Crystal & Space group & Method & Formation energy [eV/atom] \\
\hline
Hf6N4S3Te3 & C2/c & ML-r²SCANh & -1.71 \\
Al9Cu4La2Ni6Si6Sn & P-4m2 & ML-DFT (r2SCAN) & -0.52 \\